Surrogate-model predictions

We ran surrogate HSE06 on the In_C-Zn_Si pair in 4H-SiC (remark: shallow levels aren't counted) and found that its transition level below conduction band (-1/-2) is 0.88 eV.